Estimated by a model fitted to DFT

Within estimated r2SCAN+rVV10, I-42d ZnGeAs2(110) on P42/mnm ZnF2(100) is found to have a W_sep of 0.47 J/m².